Surrogate-model predictions for possibly hypothetical materials (not calculations).

Within ML-DFT-r2SCAN, amorphous SiO2/HfO2 with an oxide layer of 50% C and 50% W (remark: a learned potential made the glass; this method failed a lab check; the HfO2 is largely crystalline) is found to have a threshold shift of -0.342 V.

Within ML-DFT-r2SCAN, Ca1 Cu2 O4 Sn1 (C2/m) is found to have an electronic permittivity of 4.81.

Within ML-r²SCAN, quasi-harmonic to first order, Co24 Ga3 Pr1 W5 Zn1 (Pmm2) is found to have a mean linear thermal expansion at 300 K by r2SCAN of 10.2 10⁻⁶/K.

Within ML-r²SCAN+rVV10, amorphous S23Te35Sn42 (remark: a learned potential made the glass) is found to have a formation energy of -0.18 eV/atom.

Within ML-DFT-r2SCAN, Cu7 Pd1 S7 Se2 (P3) is found to have an energy of formation of -0.24 eV per atom.

C2 O5 Ra1 (Pna2$_1$) was studied in ML-DFT-HSE06, where its electronic permittivity equals 2.48.

(Po,Y)O$_x$-inserted amorphous SiO$_2$/HfO$_2$ (inserted cations: 50% Po, 50% Y) was studied in ML-DFT-r2SCAN (remark: a learned potential made the glass; this method failed a lab check; the HfO2 is largely crystalline), where its threshold shift equals -0.736 V.

Migration of the gadolinium vacancy in pyrochlore Gd$_2$Mn$_2$O$_7$ (ion charge: 3, path: the easiest) was studied in ML-r²SCAN+U on a learned potential's paths, where its migration barrier equals 3.08 eV.

amorphous As29Ga22Se38Te11 was studied in ML-r²SCAN+D3 (remark: a learned potential made the glass), where its formation energy equals -0.25 eV/atom.

Within ML-DFT-HSE06, a neutral O vacancy in Hf2Tl2ZnO6 (Fm-3m) (O-rich) is found to have a defect formation energy of 4.77 eV.

Within ML-HSE06+SOC, the In$_{0.875}$Ga$_{0.125}$As/Al$_{0.4375}$Ga$_{0.5625}$As heterojunction on a (001) In$_{0.375}$Al$_{0.625}$As substrate (remark: this method failed a lab check) is found to have an electron barrier from the first layer into the second of 0.86 eV.

Within an ML model of an optimally tuned hybrid with spin-orbit coupling, Ag2 S6 Sr2 U1 (C2/m) is found to have an estimated band gap of 1.90 eV.

Within ML-r²SCAN+rVV10, the CuU$_2$S$_2$O$_6$F$_6$ bilayer (remark: this method failed a lab check) is found to have a work of separation of 0.371 J/m².

Within ML-r²SCAN+rVV10, C$_7$H$_6$BrN$_5$ (P-1) is found to have a mean electron mass of 6.0 electron masses.

Bi2 Ga1 O4 Sc1 (1 0 0) (Pmma) was studied in ML-DFT-r2SCAN, where its work function equals 3.97 eV.

BaNbIn4GaO11 (Pmn21) was studied in ML-DFT-r2SCAN, where its electronic permittivity equals 4.39.

A dilute Hf impurity in tungsten (Pm-3n) was studied in ML-DFT-r2SCAN, where its heat of solution from its element equals 0.24 eV.

Cl18 H1 Tl6 Zr6 (P1) was studied in ML-DFT-HSE06, where its electronic permittivity equals 4.81.

Within ML-r²SCAN, with HSE06's ε∞, Ga4 Ir1 O8 (Ibca) is found to have a static permittivity of 11.6.

Within ML-DFT-HSE06, a-Si$_{0.55}$Al$_{0.37}$Sc$_{0.08}$O$_{1.77}$ (remark: a learned potential made the glass) is found to have an estimated gap with tail states of 5.67 eV.

cubic FeNi$_3$(100) on hexagonal ZnS(0001)A [4H polytype] was studied in ML-r²SCAN+rVV10 with HSE06 band edges (remark: this method failed a lab check), where its electron barrier equals 1.85 eV.

Within ML-DFT-r2SCAN, BaZnAgSn3Pd5 (I4/mmm) is found to have a shear modulus of 23.2 GPa.

Within an ML model of a dielectric-dependent hybrid+SOC, β-Y2O3/β-Al0.75Ga1.25O3 on β-Ga2O3(010) (remark: this method failed a lab check) is found to have a hole barrier from the first layer into the second of 0.01 eV.

sodium tetratitanate (C2/m) was studied in ML-r²SCAN, quasi-harmonic to first order, where its mean linear thermal expansion at 300 K by r2SCAN equals 8.1 10⁻⁶/K.

the MnTe$_2$ bilayer was studied in ML-r²SCAN+rVV10 (remark: this method failed a lab check), where its work of separation equals 0.384 J/m².

Within ML-RPBE, P8 Ra1 (0 1 0) (P-1) is found to have an adsorption energy of C by RPBE of 3.51 eV.

Fm-3m Al(100) on Cm InGa3N4(010) [wurtzite (11-20)] was studied in ML-r²SCAN+rVV10 with HSE06 band edges (remark: this method failed a lab check), where its electron barrier equals 0.07 eV.

Ge3 Hf1 O8 (P-1) was studied in ML-DFT-r2SCAN, where its electronic permittivity equals 4.17.

GdNb2Te4Se2 (Pmm2) was studied in ML-r²SCAN+rVV10, where its plasma frequency equals 1.97 eV.

Ti$_{V}$ in Bi1 O11 Sr2 V3 (P-1) was studied in ML-r²SCAN with HSE06 band edges (remark: further charges may be stable), where its transition level above valence band (0/-1) equals 1.12 eV.

Within ML-r²SCAN+rVV10, a-Se$_{0.67}$Sn$_{0.22}$Sr$_{0.11}$ (remark: a learned potential made the glass) is found to have a Young's modulus of 23.8 GPa.

Within ML-DFT-r2SCAN, the PtMg/a-HfO$_2$ interface (remark: a learned potential made the glass) is found to have a unrelaxed work of separation of 2.39 J/m².